## Ca6PdSe8 (P-1), at 300 K
ML-r2SCAN+rVV10 results
median heat-carrier MFP: 26.3 nm

## Sc$_8$Si (#63)
ML-r²SCAN results
ε$_2$^inter(1 eV): 33.7